Surrogate-model predictions

We ran ML-estimated r²SCAN+rVV10 on AlB2 (10-12) deposited on SnSe (111) (Cmcm) (remark: this method failed a lab check: work of separation) and found that its work per unit area to separate the interface into two free surfaces is 1 J m⁻².

When P4/mbm Mo3B2(201) on Pm-3m Ni3Si(110) is calculated with ML-estimated r²SCAN+rVV10, the work per unit area to separate the interface into two free surfaces is 5.1 J m⁻².

We ran ML-estimated r²SCAN+rVV10 on R-3m PtCoO2(01-12) on R-3m CsICl2(01-12) (remark: this method failed a lab check: work of separation) and found that its work per unit area to separate the interface into two free surfaces is 0.7 J m⁻².

When CaGeN2 (110) deposited on CaSb2O6 (10-12) is calculated with ML-estimated r²SCAN+rVV10, the work per unit area to separate the interface into two free surfaces is 1.7 J m⁻².

We ran ML-estimated r²SCAN+rVV10 on ScNi2 (110) deposited on Cr3C2 (100) and found that its work per unit area to separate the interface into two free surfaces is 4.3 J m⁻².

We ran ML-estimated r²SCAN+rVV10 on Fm-3m Cu(110) on P63/mmc WB2(0001) and found that its work per unit area to separate the interface into two free surfaces is 4.2 J m⁻².

We ran ML-estimated r²SCAN+rVV10 on the TiN (001)–NbC (110) interface (remark: this method has passed no lab check, and failed one on pairs that react) and found that its reversible work per unit area to separate the interface into two free surfaces is 2.8 J m⁻².

We ran ML-estimated r²SCAN+rVV10 on Pt (100) deposited on BaTe (100) (remark: this method failed a lab check: work of separation) and found that its work per unit area to separate the interface into two free surfaces is 1.8 J m⁻².

When Nb2B3 (010) deposited on SrCaSi (100) is calculated with ML-estimated r²SCAN+rVV10 (remark: this method failed a lab check: work of separation), the work per unit area to separate the interface into two free surfaces is 1.5 J m⁻².

When Th (111) deposited on ScPt3 (111) is calculated with ML-estimated r²SCAN+rVV10, the work per unit area to separate the interface into two free surfaces is 3.8 J m⁻².

We ran ML-estimated r²SCAN+rVV10 on C2/m Nb2Se(001) on R3m InGaZnO4(11-20) (remark: this method failed a lab check: work of separation) and found that its work per unit area to separate the interface into two free surfaces is 1.2 J m⁻².

When the Y (0001)–YPO4 (100) interface is calculated with ML-estimated r²SCAN+rVV10 (remark: this method failed a lab check: a work of adhesion's change between two substrates), the reversible work per unit area to separate the interface into two free surfaces is 1.3 J m⁻².

When NbTe4 (100) deposited on BaNiF6 (11-20) is calculated with ML-estimated r²SCAN+rVV10 (remark: this method failed a lab check: work of separation), the work per unit area to separate the interface into two free surfaces is 0.6 J m⁻².

We ran ML-estimated r²SCAN+rVV10 on P42/mnm TaO2(110) on P4/mmm CoPt(100) and found that its work per unit area to separate the interface into two free surfaces is 2 J m⁻².

When ScGe2 (021) deposited on Hf5Ge3 (10-10) is calculated with ML-estimated r²SCAN+rVV10, the work per unit area to separate the interface into two free surfaces is 3.3 J m⁻².

When Pnma HfSi(110) on P-6m2 WC(10-11) is calculated with ML-estimated r²SCAN+rVV10, the work per unit area to separate the interface into two free surfaces is 3.6 J m⁻².

We ran ML-estimated r²SCAN+rVV10 on BaHCl (001) deposited on In2O3 (100) and found that its work per unit area to separate the interface into two free surfaces is 0.9 J m⁻².

We ran ML-estimated r²SCAN+rVV10 on Pd20Te7 (01-12) deposited on ScGe (010) and found that its work per unit area to separate the interface into two free surfaces is 2.5 J m⁻².

When ZnTiO3 (10-14) deposited on CsAu (110) is calculated with ML-estimated r²SCAN+rVV10, the work per unit area to separate the interface into two free surfaces is 0.5 J m⁻².

When AgCl (100) deposited on RbLuO2 (0001) is calculated with ML-estimated r²SCAN+rVV10, the work per unit area to separate the interface into two free surfaces is 0.5 J m⁻².

When AlF3 (0001) deposited on Rb2S (111) is calculated with ML-estimated r²SCAN+rVV10, the work per unit area to separate the interface into two free surfaces is 0.4 J m⁻².

When the Na (110)–YF3 (111) interface is calculated with ML-estimated r²SCAN+rVV10 (remark: this method failed a lab check: a work of adhesion's change between two substrates), the reversible work per unit area to separate the interface into two free surfaces is 0.6 J m⁻².

We ran ML-estimated r²SCAN+rVV10 on monoclinic Ga2O3 (100) deposited on CuGaSe2 (101) and found that its work per unit area to separate the interface into two free surfaces is 0.4 J m⁻².

We ran ML-estimated r²SCAN+rVV10 on CuAl (001) deposited on Ir3Ge7 (100) and found that its work per unit area to separate the interface into two free surfaces is 2.6 J m⁻².